Estimates for ideal, clean interfaces

{"compound": "Cr(110)/rhenium trioxide-type ReO3(110) stack", "method": "ML-r2SCAN+rVV10", "remark": "this method has passed no lab check, and failed one on pairs that react", "W_sep [J/m²]": 2.4}
{"compound": "Nb5B6(010) (Cmmm) grown on Hf2S(10-12) (P63/mmc)", "method": "ML-r2SCAN+rVV10", "W_sep [J/m²]": 4.7}
{"compound": "LaBi(100) (Fm-3m) grown on Ba2ZnAs2(010) (Ibam)", "method": "ML-r2SCAN+rVV10", "remark": "this method failed a lab check: work of separation", "W_sep [J/m²]": 0.9}
{"compound": "Pm-3m TiRe(100) on P213 OsSi(110)", "method": "ML-r2SCAN+rVV10", "remark": "this method failed a lab check: work of separation", "W_sep [J/m²]": 5.4}
{"compound": "Ni3P(110) (I-4) grown on Nb3B2(100) (P4/mbm)", "method": "ML-r2SCAN+rVV10", "W_sep [J/m²]": 3.9}
{"compound": "Gd2O3(110) (Ia-3) grown on Rh2O3(010) (Pbcn)", "method": "ML-r2SCAN+rVV10", "W_sep [J/m²]": 2.1}
{"compound": "Y(0001)/fluorite-type SrF2(111) stack", "method": "ML-r2SCAN+rVV10", "remark": "this method failed a lab check: a work of adhesion's change between two substrates", "W_sep [J/m²]": 0.7}
{"compound": "Pm-3m LuMg(110) on Fm-3m CaF2(110)", "method": "ML-r2SCAN+rVV10", "remark": "this method failed a lab check: work of separation", "W_sep [J/m²]": 1.2}
{"compound": "F-43m TiNiSn(110) on Pnma ScAlO3(100)", "method": "ML-r2SCAN+rVV10", "W_sep [J/m²]": 1.5}
{"compound": "P63/mmc Ti2AlN(10-10) on Pbcn W2C(101)", "method": "ML-r2SCAN+rVV10", "W_sep [J/m²]": 3.4}
{"compound": "Fd-3m ZrW2(111) on P63/mmc Er(10-10)", "method": "ML-r2SCAN+rVV10", "W_sep [J/m²]": 3.9}
{"compound": "NbSi2(10-10) (P6222) grown on CaIr2P2(10-10) (P3221)", "method": "ML-r2SCAN+rVV10", "remark": "this method failed a lab check: work of separation", "W_sep [J/m²]": 2.6}